Estimates for ideal, clean interfaces

At the ML-predicted r2SCAN+rVV10 level, P63/mcm Sc5Ge3(10-10) on Fddd Ag2SO4(011) (remark: this method failed a lab check: work of separation) shows a work of separation of 2.61 J/m².
According to ML-predicted r2SCAN+rVV10, the Ca(001)/Ta-terminated TaN(10−12) (tungsten carbide type) interface (remark: this method has passed no lab check, and failed one on pairs that react) has a work of separation of 2.29 J/m².
According to ML-predicted r2SCAN+rVV10, the cubic CoSi(100)/NaTl-type LiGa(100) interface has a work of separation of 2.43 J/m².
According to ML-predicted r2SCAN+rVV10, the Sr(001)/fluorite-type CeO2(110) interface (remark: this method failed a lab check: a work of adhesion's change between two substrates) has a work of separation of 2.15 J/m².
According to ML-predicted r2SCAN+rVV10, the fcc Co(110)/orthorhombic TlF(001) interface (remark: this method failed a lab check: work of separation) has a work of separation of 1.02 J/m².
At the ML-predicted r2SCAN+rVV10 level, the B20 PdGa(100)/tetragonal CuAl2(101) interface shows a work of separation of 2.45 J/m².
According to ML-predicted r2SCAN+rVV10, the hexagonal LaGa2(10-11)/cubic MgAg(111) interface has a work of separation of 1.88 J/m².
At the ML-predicted r2SCAN+rVV10 level, the cubic TmMg(110)/cubic HfRu(100) interface shows a work of separation of 4.05 J/m².
At the ML-predicted r2SCAN+rVV10 level, the tetragonal BaTiO3(110)/tetragonal ZnGeAs2(101) interface shows a work of separation of 0.72 J/m².
According to ML-predicted r2SCAN+rVV10, the tetragonal Mo5Si3(101)/monoclinic TaON(100) interface (remark: this method failed a lab check: work of separation) has a work of separation of 2.12 J/m².
According to ML-predicted r2SCAN+rVV10, P63/mmc PtSn(10-11) on P4/mmm FePd(101) has a work of separation of 2.68 J/m².
At the ML-predicted r2SCAN+rVV10 level, the orthorhombic P2O5(100)/orthorhombic Al2TiO5(010) interface shows a work of separation of 0.27 J/m².
According to ML-predicted r2SCAN+rVV10, Pnma GeS(100) on Fm-3m LiCl(100) has a work of separation of 0.27 J/m².
At the ML-predicted r2SCAN+rVV10 level, the cubic MgPd(110)/tetragonal Sn(110) interface shows a work of separation of 1.82 J/m².
At the ML-predicted r2SCAN+rVV10 level, the fcc Al(111)/tetragonal CoPt(100) interface shows a work of separation of 4.41 J/m².
According to ML-predicted r2SCAN+rVV10, the hexagonal WB2(10-12)/cubic ScSb(100) interface has a work of separation of 2.13 J/m².
At the ML-predicted r2SCAN+rVV10 level, the orthorhombic ZrPtGe(001)/trigonal BiPO4(0001) interface (remark: this method failed a lab check: work of separation) shows a work of separation of 1.5 J/m².
According to ML-predicted r2SCAN+rVV10, the hexagonal Tc(10-10)/hexagonal V2AlC(0001) interface has a work of separation of 5.55 J/m².
At the ML-predicted r2SCAN+rVV10 level, the hexagonal NdGa2(0001)/tetragonal TiGa3(001) interface shows a work of separation of 2.63 J/m².
At the ML-predicted r2SCAN+rVV10 level, the chalcopyrite AgAlTe2(101)/rhombohedral BiI3(01-12) interface shows a work of separation of 0.42 J/m².
At the ML-predicted r2SCAN+rVV10 level, P-31c Ti6O(0001) on F-43m CuI(111)B (remark: this method failed a lab check: work of separation) shows a work of separation of 2.09 J/m².
According to ML-predicted r2SCAN+rVV10, Ag(001) on Ti2N(111) (anti-rutile structure) (remark: this method has passed no lab check, and failed one on pairs that react) has a work of separation of 2.27 J/m².
According to ML-predicted r2SCAN+rVV10, TiN(001) on Ti-ended Ti2GaC(0001) (211 MAX structure) (remark: this method has passed no lab check, and failed one on pairs that react) has a work of separation of 2.99 J/m².
At the ML-predicted r2SCAN+rVV10 level, the TiSi2(111) [Fddd]/hcp Lu(0001) interface shows a work of separation of 3.19 J/m².